Predictions of a model fitted to DFT for possibly hypothetical materials.

When CaMn3NiO8 (R-3m) (at 300 K) is calculated with ML-r2SCAN+U, the isotopically pure lattice thermal conductivity is 15.7 W/(m K).

When AsGeLa2 (Amm2) is calculated with ML-r²SCAN, the formation energy is -1.31 eV/atom.